crystal & symmetry & case & theory & formation energy E$_f$ [eV] \\
\hline
Er$_2$CuSi$_3$ & P6$_3$/mmc & neutral Si vacancy (V$_\text{Si}$), Si-rich & ML-r2SCAN meta-GGA & 1.89 \\
SrRu$_2$Se$_3$ & P$\bar{3}$m1 & neutral Se vacancy (V$_\text{Se}$), Se-rich & ML-r2SCAN+rVV10 & 3.29 \\
KBa$_6$CaBi$_3$Se$_3$ & R3 & neutral Se vacancy (V$_\text{Se}$), Se-rich & ML-r2SCAN+rVV10 & 5.07 \\
MgCd$_2$TeO$_6$ & P2$_1$/c & neutral Cd vacancy (V$_\text{Cd}$), Cd-rich & ML-r2SCAN meta-GGA & 6.27 \\
FeRhZn$_2$ & P2$_1$ & neutral Fe vacancy (V$_\text{Fe}$), Fe-rich & ML-r2SCAN meta-GGA & 0.81 \\
Li$_3$AgSe$_2$ & Ibam & neutral Se vacancy (V$_\text{Se}$), Se-rich & ML-r2SCAN+rVV10 & 3.21 \\
InAs & F-43m & neutral As vacancy, As-rich & ML-r2SCAN meta-GGA & 2.71 \\
Hf2Ti3Cu2 & R3m & neutral Ti vacancy, Ti-rich & ML-r2SCAN meta-GGA & 1.85 \\